Estimates from a network trained on simulations for materials that may not exist.

tetragonal In2GeTe (space group #122) was studied in ML-r2SCAN, where its electronic permittivity by r2SCAN equals 14.4.
triclinic Nb2Ag4P2PdPbS14 (space group #1) was studied in ML-r2SCAN, where its electron effective mass equals 3.4 electron masses.